# Approximate values from a learned model for known or invented materials (not first-principles results)

At the ML-r²SCAN+U and HSE06 level, Ga₂Mn₃O₁₂Si₃ garnet shows an electronic part of the relative permittivity (ε_el) of 3.3. According to ML-r2SCAN meta-GGA, the (101) surface of Mo2LiAl5 (P4/mmm) has a work function φ of 4.2 eV. At the ML-HSE06 hybrid DFT level, Ba₄SeTe₃ (Pmmm, orthorhombic) shows an electronic part of the relative permittivity (ε_el) of 5.1. At the ML model of a dielectric-dependent hybrid+SOC level, the β-Al₁.₂₅In₀.₂₅Ga₀.₅O₃/β-AlIn₀.₂₅Ga₀.₇₅O₃ heterojunction grown on β-Al₀.₂₅Ga₁.₇₅O₃(2̄01) (remark: this method failed a lab check) shows a ΔE_v (first layer relative to the second layer) of -0.1 eV. According to ML-r2SCAN meta-GGA, Ba4Ga(CN2)N3 (P21/c) has a formation energy of -0.8 eV per atom. According to ML-r²SCAN with hybrid band edges, the interface between SnTiO₄ and 4H-SiC (remark: a learned potential made the glass; this method failed a lab check) has an electron tunneling barrier of -0.6 eV. According to an ML model of the study of adsorption in HSE06+D4 (starting from r²SCAN's structures), the Nb₃RhSe₆ (0001) surface (P6₃22, hexagonal) has a H* adsorption energy ΔE_ads (hybrid DFT, HSE06+D4) of -0.3 eV. According to ML-r2SCAN meta-GGA, Hf4Mg2In4Fe2P2N3 (Ama2) has a formation energy of -0.9 eV per atom.